Surrogate-model predictions

compound	symmetry	system	functional	result
wurtzite GaN	-	single Y atom replacing Ga in the first coordination shell of substitutional As on the Ga site	ML-predicted HSE06	binding energy of the 0 complex 0.34 eV
beta-Ga2O3	C2/m	complex of an As_O substitution and Mg at a Ga site	ML-predicted HSE06	binding energy (positive if they attract) (Fermi level at the conduction band's bottom) -0.76 eV
4H-SiC	-	interstitial Cl next to interstitial H	ML-estimated HSE06	charge-neutral pair binding energy 3.42 eV
beta-silicon nitride	P6₃/m	Si-on-N antisite defect neighboring interstitial vanadium	ML-predicted DFT-HSE06	binding energy (positive if they attract) (Si_N(0) + vanadium_i(+1) → Si_N–vanadium_i(+1)) 2.42 eV
zinc-blende BAs	-	Te on the As site paired with a H interstitial	surrogate HSE06	binding energy (positive if they attract) (Fermi level at the valence band's top) -0.53 eV
orthorhombic Si2N2O	-	I occupying one N site and B at a site normally held by Si side by side	ML-predicted HSE06	reaction energy gain for B_Si(-1) + I_N(0) → B_Si–I_N(-1) 1.12 eV
MgO	Fm-3m	complex of a single Cl atom replacing O and N at an interstitial site at nearest-neighbour separation	ML-predicted HSE06	binding energy at E_F = mid-gap 0.52 eV
α-quartz SiO2	-	Cd_Si-N_O pair	surrogate HSE06	E_B (neutral) 2.77 eV
diamond-cubic Ge	Fd-3m	C_Ge-Na_i complex	ML-predicted HSE06	binding energy evaluated at the conduction band's bottom -0.13 eV
diamond	-	nearest-neighbour configuration of the Be interstitial and the N_i defect	ML-predicted HSE06	stabilization energy of the pair in Be_i(0) + N_i(-1) → Be_i–N_i(-1) 2.4 eV
alpha-Al2O3	-	Zn_Al-Cr_i complex	surrogate HSE06	binding energy (positive if they attract) (Zn_Al(-1) + Cr_i(+1) → Zn_Al–Cr_i(0)) 0.78 eV
α-quartz GeO2	P3121	nearest-neighbour configuration of Ti at a site normally held by Ge and a single H interstitial	ML-estimated HSE06	binding energy (Fermi level at mid-gap) 0.15 eV